Within ML-DFT (r2SCAN), Ti₆Al₁₂Co₃Rh₂ (space group R3̄m, No. 166) is found to have an E_coh of 4.75 eV atom⁻¹.
NbB₁₂S₁₁O₅₄ (space group P1, No. 1) was studied in ML-r2SCAN+rVV10, where its E_coh equals 5.26 eV atom⁻¹.
Within ML-DFT (r2SCAN), Ba₇Sr₂ThTa₈ (space group P2₁, No. 4) is found to have an E_coh of 4.54 eV atom⁻¹.
Within ML-DFT (r2SCAN), Ti₂₁Bi₅Au₂ (space group P3̄m1, No. 164) is found to have an E_coh of 4.36 eV atom⁻¹.
Within ML-DFT (r2SCAN), Zr₃Ni₃In₂Al (space group Amm2, No. 38) is found to have an E_coh of 4.95 eV atom⁻¹.
La₄NbSi₂Mo₂PN₈ (space group Fmm2, No. 42) was studied in ML-DFT (r2SCAN), where its E_coh equals 6.05 eV atom⁻¹.
Rb3SbTe4 (space group I-43m) was studied in ML-r2SCAN+rVV10, where its E_coh equals 2.73 eV atom⁻¹.
V₆B₂Mo₃W (space group P4mm, No. 99) was studied in ML-DFT (r2SCAN), where its E_coh equals 5.67 eV atom⁻¹.
Within ML-r2SCAN+rVV10, Hf₂FeP₄Ru₂ (space group P3̄m1, No. 164) is found to have an E_coh of 5.93 eV atom⁻¹.
ZrIrCu (space group Cmcm, No. 63) was studied in ML-DFT (r2SCAN), where its E_coh equals 6.21 eV atom⁻¹.
LiSr₂NBr₂ (space group P3̄m1, No. 164) was studied in ML-r2SCAN+rVV10, where its E_coh equals 3.84 eV atom⁻¹.
Within ML-DFT (r2SCAN), YGaV2O8 (space group I-4m2) is found to have an E_coh of 6.01 eV atom⁻¹.
Within ML-DFT (r2SCAN), Ca₃Tb₂Dy₄Mg₁₅ (space group R3m, No. 160) is found to have an E_coh of 2.47 eV atom⁻¹.
N₁₈H₁₃Br₂Cl (space group I4̄3m, No. 217) was studied in ML-r2SCAN+rVV10, where its E_coh equals 3.54 eV atom⁻¹.
Within ML-r2SCAN+rVV10, CNOF₅ (space group Pnma, No. 62) is found to have an E_coh of 3.73 eV atom⁻¹.
Nb₃GeTe₂Se₂S₄ (space group P4₂/n, No. 86) was studied in ML-DFT (r2SCAN), where its E_coh equals 4.54 eV atom⁻¹.
Within ML-DFT (r2SCAN), SrCa₃Ru₄O₁₂ (space group Pm, No. 6) is found to have an E_coh of 5.41 eV atom⁻¹.
VNi₁₂In₃ (space group P4/mmm, No. 123) was studied in ML-DFT (r2SCAN), where its E_coh equals 4.34 eV atom⁻¹.
AuGePO₅ (space group P1̄, No. 2) was studied in ML-DFT (r2SCAN), where its E_coh equals 4.71 eV atom⁻¹.
Within ML-DFT (r2SCAN), Ag₃ClF₅ (space group C2/m, No. 12) is found to have an E_coh of 2.79 eV atom⁻¹.
LaPt₂Al (space group Pnma, No. 62) was studied in ML-DFT (r2SCAN), where its E_coh equals 5.91 eV atom⁻¹.
Within ML-DFT (r2SCAN), MgTaRuRh (space group F-43m) is found to have an E_coh of 5.96 eV atom⁻¹.
HfCo₃Cu₂₀Sn₃Au₃ (space group P3m1, No. 156) was studied in ML-DFT (r2SCAN), where its E_coh equals 3.98 eV atom⁻¹.
Within ML-DFT (r2SCAN), Ca₂La₂O₅ (space group P1̄, No. 2) is found to have an E_coh of 6.32 eV atom⁻¹.
Within ML-DFT (r2SCAN), K₂Ca₄Au₂CO₄ (space group P1̄, No. 2) is found to have an E_coh of 4.59 eV atom⁻¹.
Within ML-DFT (r2SCAN), TaTiB₃ (space group Cmcm, No. 63) is found to have an E_coh of 7.22 eV atom⁻¹.
Within ML-r2SCAN+rVV10, C22H28Os4Br4O2PtS2 (space group P-1) is found to have an E_coh of 4.80 eV atom⁻¹.
Hf₂H₅N₃S₂ (space group P2₁/c, No. 14) was studied in ML-r2SCAN+rVV10, where its E_coh equals 4.85 eV atom⁻¹.
SnPo (space group P1̄, No. 2) was studied in ML-r2SCAN+rVV10, where its E_coh equals 3.01 eV atom⁻¹.
Within ML-r2SCAN+rVV10, rubidium tantalate (RbTaO₃) (space group P4mm, No. 99) is found to have an E_coh of 6.41 eV atom⁻¹.
Within ML-DFT (r2SCAN), HfSn₂Al₃ (space group P3̄, No. 147) is found to have an E_coh of 4.06 eV atom⁻¹.
Na₂RhCl₆ (space group P1̄, No. 2) was studied in ML-r2SCAN+rVV10, where its E_coh equals 3.11 eV atom⁻¹.